Machine-learning estimates (not simulated directly)

- SrNi2 (Fd-3m): ML-r²SCAN+rVV10 shear modulus 32.5 GPa
- ScGaO3 (P63cm, hexagonal), temperature: 300: ML-DFT (r2SCAN) mean lattice thermal conductivity with one isotope of each element at 300 K by the Boltzmann equation in r2SCAN 13.0 W/(m K)
- Rh(111) bonded to Ca-terminated CaSnO3(010) (orthorhombic perovskite type): ML-r²SCAN+rVV10 with HSE06 band edges electron barrier 0.89 eV
- Si7Ag14Hg15W2Se23S16 (I-4m2, tetragonal): ML-r²SCAN+rVV10 mean lattice thermal conductivity with one isotope of each element at 300 K by the Boltzmann equation in r2SCAN 0.272 W/(m K)